Machine-learning estimates, not calculations

1. CaF2 (space group Fm-3m), single Hf atom replacing Ca next to a single Ag atom replacing Ca: estimated HSE06 binding energy (positive if they attract) (between neutral defects) 6.43 eV
2. monoclinic HfO2, Si_Hf-Mn_i complex: estimated HSE06 fixed-charge binding energy for Si_Hf(0) + Mn_i(+1) → Si_Hf–Mn_i(+1) 1.54 eV
3. 4H-SiC, interstitial Cu next to interstitial N: ML-estimated HSE06 fixed-charge binding energy (q = +2) 0.25 eV
4. ceria (CeO2), first-neighbour pair formed by one Y atom in place of a host Ce atom and interstitial Mn: estimated HSE06 energy released by the reaction Y_Ce(-1) + Mn_i(-1) → Y_Ce–Mn_i(-2) 0.32 eV
5. alpha-quartz SiO2 (space group P3221), vacancy of Si next to interstitial K: ML-estimated HSE06 binding energy with pair and constituents neutral 6.55 eV
6. zinc-blende GaP, first-neighbour pair formed by a single Mg atom replacing Ga and Na on the Ga sublattice: ML-predicted HSE06 neutral binding energy 0.42 eV
7. wurtzite ZnO, silicon in place of one oxygen atom beside a chlorine atom occupying an oxygen site: ML-HSE06 neutral complex dissociation energy 0.17 eV
8. diamond cubic Si (space group Fd-3m), Mn interstitial paired with an O_i interstitial: surrogate HSE06 binding energy (positive if they attract) (Mn_i(+2) + O_i(0) → Mn_i–O_i(+2)) 0.62 eV
9. rutile SnO2 (space group P42/mnm), substitutional Mg on the Sn site in the first coordination shell of one Mg atom in place of a host Sn atom: ML-HSE06 binding energy when E_F lies at mid-gap 0.61 eV
10. bixbyite In2O3, S_O-Sn_In pair: estimated HSE06 pair binding energy at total charge +1 -0.02 eV
11. Hf0.5Zr0.5O2 in hafnia's polar orthorhombic form, with Hf and Zr in alternate (001) planes, P replacing a Zr atom paired with a Hf_i interstitial: surrogate HSE06 equilibrium binding energy at mid-gap 0.83 eV
12. rock-salt MgO, P_O-Zn_Mg pair: ML-estimated HSE06 neutral-state association energy 0.86 eV
13. zinc-blende GaAs (space group F-43m), Te_As-K_i complex: ML-HSE06 neutral-state association energy -0.2 eV
14. zinc-blende GaSb (space group F-43m), Ga on Sb's site next to interstitial Ni: ML-estimated HSE06 binding energy (positive if they attract) (Ga_Sb(-1) + Ni_i(0) → Ga_Sb–Ni_i(-1)) 0.43 eV
15. bulk hexagonal BN, vacancy on the N site beside Sc replacing a B atom: ML-estimated HSE06 neutral complex dissociation energy 3.5 eV
16. rhombohedral AlLaO₃, Sn-on-Al substitution next to the vanadium interstitial: ML-HSE06 binding energy E_b (neutral defects, isolated defects minus complex) 0.66 eV